# Surrogate-model predictions for materials that may not exist (not simulated directly)

ML-r2SCAN meta-GGA predicts that Ag15Ca2Ni2 [R-3m] has a 12 component of the elastic stiffness tensor in Voigt notation of 67 GPa.

ML-r2SCAN meta-GGA gives TiV4Lu [F-43m] a 12 component of the elastic stiffness tensor in Voigt notation of 94 GPa.

ML-r²SCAN+rVV10 predicts that ordered Sr0.25Ca0.75S [P4/mmm] has a 12 component of the elastic stiffness tensor in Voigt notation of 39 GPa.

ML-r2SCAN meta-GGA predicts that ZnMo24Si7 [Im-3] has a 12 component of the elastic stiffness tensor in Voigt notation of 151 GPa.

ML-r2SCAN meta-GGA gives Al2ScB6 [P6/mmm] a 12 component of the elastic stiffness tensor in Voigt notation of 91 GPa.

ML-r2SCAN meta-GGA predicts that Ni3Ti3Mg3As7 [I-4m2] has a 12 component of the elastic stiffness tensor in Voigt notation of 67 GPa.

ML-r2SCAN meta-GGA predicts that GeZn [Cmcm] has a 12 component of the elastic stiffness tensor in Voigt notation of 42 GPa.

ML-r2SCAN meta-GGA predicts that La4Ag3Au [P4/mmm] has a 12 component of the elastic stiffness tensor in Voigt notation of 45 GPa.

ML-r2SCAN meta-GGA gives Bi2Te3O12 [C2/c] a 12 component of the elastic stiffness tensor in Voigt notation of 48 GPa.

ML-r2SCAN meta-GGA gives MgMn3MoPt2Rh5 [P4/mmm] a 12 component of the elastic stiffness tensor in Voigt notation of 106 GPa.

ML-r2SCAN meta-GGA gives HfMgF6 [Pm] a 12 component of the elastic stiffness tensor in Voigt notation of 20 GPa.

ML-r²SCAN+rVV10 gives AuBa2As3 [Fmmm] a 12 component of the elastic stiffness tensor in Voigt notation of 31 GPa.

ML-r2SCAN meta-GGA predicts that K3Al2F9 [P63/mmc] has a 12 component of the elastic stiffness tensor in Voigt notation of 26 GPa.

ML-r2SCAN meta-GGA predicts that MnMgBa2O6 [Fm-3m] has a 12 component of the elastic stiffness tensor in Voigt notation of 87 GPa.

ML-r2SCAN meta-GGA gives Ni4Fe2Zn3BaSb2O16 [C222_1] a 12 component of the elastic stiffness tensor in Voigt notation of 110 GPa.

ML-r²SCAN+rVV10 gives C8H30N4O24Sc2 [P-1] a 12 component of the elastic stiffness tensor in Voigt notation of 15 GPa.